Estimates only: a machine-learned model predicted what each named method would give, and no value below is a calculation or measurement. Some random noise has been added.

Surrogate HSE06 puts the pair stabilization energy (energy saved by combining two neutral defects into a neutral complex) for vanadium on the Si sublattice paired with the F-on-Si substitution at nearest-neighbour distance in silicon at about 2.5 eV.
The table lists the surrogate HSE06 pair binding energy (energy of the isolated neutral defects minus that of the neutral pair) for the As-on-Si substitution and Ba substituting for Si on neighbouring sites in SiGe, ordered as zinc blende (the real alloy is random) as 1.2 eV.
If surrogate HSE06 is used for the Ru-on-Ge substitution and Mo at a site normally held by Ge side by side in Ge, the resulting neutral-pair binding energy is about 1.2 eV.
Within surrogate HSE06, the defect-pair binding energy (all species neutral, positive for attraction) for the centre in SiGe, ordered as zinc blende (the real alloy is random) resulting from the capture of a single C interstitial by the Ge vacancy comes to 3.2 eV.
In the case of W at an interstitial site paired with Pd occupying one Ge site at nearest-neighbour distance in Ge (Fd-3m), the pair binding strength (energy by which the neutral pair lies below its separate neutral constituents) from surrogate HSE06 is about 1.96 eV.
When the nearest-neighbour pair of substitutional Zn and Al on a host lattice site in Si is treated with surrogate HSE06, the pair stabilization energy (energy saved by combining two neutral defects into a neutral complex) is about 0.66 eV.
The pair binding energy (energy of the isolated neutral defects minus that of the neutral pair) that surrogate HSE06 assigns to Mg at a site normally held by Si and a single Hf atom replacing Ge on neighbouring sites in SiGe, ordered as zinc blende (the real alloy is random) is 1.5 eV.
For the binding energy of the added interstitial of the defect in Si made by adding an extra Na atom between lattice sites to the vacancy-centred S4V cluster (remark: all defects neutral), surrogate HSE06 yields about 2.5 eV.
This section concerns one Ru atom in an interstitial position bound to a monovacancy with three Mg substituted in its first shell in Si (Fd-3m), whose interstitial binding energy (relative to the existing neutral cluster and a distant neutral interstitial, positive if bound) in surrogate HSE06 is 1.9 eV.
Result for the nearest-neighbour configuration of a single Co atom replacing Si and the Be-on-Ge substitution in SiGe (F-43m), surrogate HSE06 level, defect binding energy (pair and separate parts all uncharged, positive means bound): 0.0 eV.
In the surrogate HSE06 description of SiGe, ordered as zinc blende (the real alloy is random) containing the Ta interstitial and a single Re atom replacing Si as nearest neighbours, the neutral-state binding energy is 2.38 eV.
For the nearest-neighbour configuration of the N_Si substitutional defect and substitutional Bi on the Ge site in SiGe, ordered as zinc blende (the real alloy is random), surrogate HSE06 gives the binding energy (energy released when two neutral defects form a neutral pair) as 1.39 eV.
The predicted attachment energy (one extra neutral interstitial joining a neutral cluster, positive if bound) for the defect in Ge (Fd-3m) made by adding an interstitial B atom to the dopant-decorated vacancy Bi3V, using surrogate HSE06, is about 2.7 eV.
